ML estimates for possibly hypothetical materials (not simulated directly):

At the ML-r²SCAN level, AgMgP3O9 in P-6c2 shows a maximum shear piezoelectric coefficient d of 1.59 pC/N.